Surrogate-model predictions

Q: What does estimated HSE06 give for the W-on-Zr substitution in the first coordination shell of substitutional Sc on the Zr site in HfZrO4 in Pc (an ordered alloy) (remark: shallow levels aren't counted)?
A: The -1/-2 level below the conduction band minimum is 0.67 eV.

Q: What does ML-predicted r2SCAN give for the +3 state of P_O + V_O complex in θ-Al2O3?
A: The energy barrier for diffusion (excluding formation) is 2.51 eV.

Task: estimate the ML-r2SCAN result for nickel migration by the interstitial mechanism in Sc2O3 in Ia-3 (bixbyite, charge +1).
Answer: migration barrier 1.21 eV

Q: What does estimated HSE06 give for a complex of germanium in place of one silicon atom and a Ta_Si substitution in β-Si3N4?
A: The association energy for Ge_Si(-2) + Ta_Si(0) → Ge_Si–Ta_Si(-2) is 1.02 eV.

Q: What does surrogate HSE06 give for the K_Hf-P_Si complex in hafnon (HfSiO4)?
A: The binding energy (Fermi level at mid-gap) is 1.31 eV.

Q: What does ML-estimated HSE06 give for Te on O's site next to interstitial Cu in B1 MgO (remark: shallow levels aren't counted)?
A: The thermodynamic charge transition level (+1/-1) from the valence band is 5.7 eV.

Q: What does estimated r2SCAN give for Cu_Si with a neighbouring V_Si in fluorite-type NiSi2?
A: The migration energy is 1.76 eV.

Q: What does ML-estimated HSE06 give for the Ba_Ca-Ge_Ca complex in CaF2 in Fm-3m (remark: shallow levels aren't counted)?
A: The transition level below conduction band (-3/-4) is 0.04 eV.

Task: estimate the ML-estimated HSE06 result for a complex of As replacing an In atom and S substituting for P in zinc-blende InP in F-43m.
Answer: pair binding energy for a Fermi level at mid-gap 0.48 eV

Task: estimate the ML-predicted HSE06 result for a complex of an Al atom occupying a Si site and interstitial F in beta-SiC.
Answer: neutral binding energy 2.42 eV

Task: estimate the ML-estimated HSE06 result for the +4 state of Si in interstitial configuration in rhombohedral YOF.
Answer: migration energy 2.04 eV

Task: estimate the surrogate HSE06 result for one K atom in an interstitial position adjacent to a single K atom replacing Ga in zinc-blende GaSb (remark: shallow levels aren't counted).
Answer: +1/-1 thermodynamic level (from VBM) 0.06 eV

Task: estimate the ML-predicted HSE06 result for a complex of Cl at a S site and a Mg atom occupying a Mo site in molybdenite (MoS2) in P63/mmc.
Answer: charge-conserving binding energy for Cl_S(+1) + Mg_Mo(-2) → Cl_S–Mg_Mo(-1) 1.69 eV

Q: What does ML-estimated HSE06 give for a vacancy on the O site beside substitutional Nb on the Zn sublattice in crystalline InGaZnO4, with Ga and Zn ordered in rows?
A: The E_B (neutral) is 0.23 eV.

Task: estimate the estimated HSE06 result for a complex of chlorine on the oxygen site and a nitrogen atom at an interstitial site in rutile GeO2 in P42/mnm (remark: shallow levels aren't counted).
Answer: +4/+3 transition level relative to the CBM (downward) 3.36 eV

Task: estimate the ML-predicted HSE06 result for a complex of the Ag-on-Ce substitution and the Cu_i defect at nearest-neighbour separation in fluorite CeO2 (remark: shallow levels aren't counted).
Answer: +2/+1 level, VBM-referenced 0.6 eV

Q: What does surrogate HSE06 give for the first-neighbour pair formed by Br substituting for N and C substituting for Ga in wurtzite GaN in P63mc?
A: The binding energy (positive if they attract) (Fermi level at mid-gap) is 0.36 eV.

Q: What does estimated r2SCAN give for the Zr interstitial, q = +1 in diamond?
A: The kinetic barrier to long-range diffusion is 2.4 eV.

Task: estimate the estimated r2SCAN result for the F interstitial [-1] in ZnS (zinc-blende).
Answer: migration barrier 1.2 eV

Q: What does surrogate HSE06 give for Ni on interstitial sites in the +1 charge state in bixbyite In2O3?
A: The long-range migration barrier is 0.63 eV.

Task: estimate the ML-predicted HSE06 result for the W_Hf-Fe_i pair in monoclinic HfO2 in P21/c.
Answer: binding energy (positive if they attract) (W_Hf(+2) + Fe_i(+1) → W_Hf–Fe_i(+3)) -0.24 eV

Q: What does ML-predicted HSE06 give for the nearest-neighbour configuration of S on the O sublattice and Zn on the Si sublattice in α-quartz SiO2?
A: The binding energy of the pair in charge state +1 is 4.78 eV.

Q: What does surrogate r2SCAN give for Zn on the Cu site paired with a Cu vacancy in Cu in Fm-3m (fcc)?
A: The long-range migration barrier is 0.82 eV.

Task: estimate the ML-HSE06 result for an interstitial N atom adjacent to Ge occupying one Zr site in monoclinic ZrO2 in P21/c (remark: shallow levels aren't counted).
Answer: E(-2/-4) − E_VBM 4.29 eV

Q: What does estimated HSE06 give for the first-neighbour pair formed by the Mn-on-Al substitution and the Ge-on-Al substitution in wurtzite AlN in P63mc?
A: The complex binding energy, Ge_Al(+1) + Mn_Al(0) → Ge_Al–Mn_Al(+1) is 0.06 eV.

Task: estimate the ML-HSE06 result for a nearest-neighbor pair of Te substituting for Ge and a S atom occupying a Ge site in diamond-cubic Ge in Fd-3m.
Answer: energy released by the reaction S_Ge(0) + Te_Ge(+2) → S_Ge–Te_Ge(+2) 1.47 eV

Q: What does ML-HSE06 give for selenium in place of one phosphorus atom next to the phosphorus vacancy in zinc-blende GaP?
A: The binding energy, neutral complex from neutral partners is 1.85 eV.

Task: estimate the surrogate HSE06 result for Fe on Ga's site next to Fe on Ga's site in zinc-blende GaAs.
Answer: binding energy (positive if they attract) (Fermi level at the conduction band's bottom) -0.28 eV

Task: estimate the ML-estimated HSE06 result for substitutional Mg on the B sublattice paired with Zn in place of one B atom in h-BN in P63/mmc (remark: shallow levels aren't counted).
Answer: ε(-1/-2) above the valence band maximum 3.53 eV

Q: What does surrogate HSE06 give for Sr on In's site next to interstitial As in In0.5Ga0.5As, with In and Ga in alternate (001) planes (the real alloy is mostly random) (remark: shallow levels aren't counted)?
A: The E_C − ε(+1/0) is 0.28 eV.

Task: estimate the ML-HSE06 result for a sodium interstitial beside a vacant silicon site in silicon.
Answer: binding energy, neutral complex from neutral partners 1.45 eV

Task: estimate the estimated HSE06 result for the Sn_Ti-O_i pair in rutile TiO2 in P42/mnm (remark: shallow levels aren't counted).
Answer: ε(+2/+1) measured down from the conduction band edge 2.76 eV